Surrogate-model predictions for materials that may not exist (not calculations):

ML-r²SCAN run on Pd5In2Ge (Pbam) finished: estimated energy gap = 0.00 eV
ML-r²SCAN run on Mg3TaNb2Cr2N7 (P-4m2) finished: ΔEf = -1.14 eV/atom
ML-r2SCAN+rVV10 run on CaPtO4 (Pbcn), (111) face finished: IP = 6.13 eV
ML-r²SCAN run on WRh3 on GaN(0001) finished: interfacial energy = 1.46 J m⁻²